Estimated by a model fitted to DFT

crystal & functional & work of separation [J/m²] \\
\hline
Fm-3m LaMg3(100) on I4/mcm Ta2B(001) & ML-estimated r²SCAN+rVV10 & 2.5 \\